Estimates for ideal, clean interfaces

Q: What does ML-r2SCAN+rVV10 give for Pm-3m RuAl(100) on Pnma Cr3C2(001)?
A: The work of separation is 5.42 J/m².

Q: What does ML-r2SCAN+rVV10 give for molybdenum diselenide (0001) (P6<sub>3</sub>/mmc) deposited on lithium hydride (100) (Fm-3m)?
A: The work of separation is 0.36 J/m².